Cr2GeN — ML-estimated bulk modulus: 184 GPa
OK so the lanthanum calcium manganese oxide La0.8Ca0.2MnO3 has an ML-estimated bulk modulus of 156 GPa.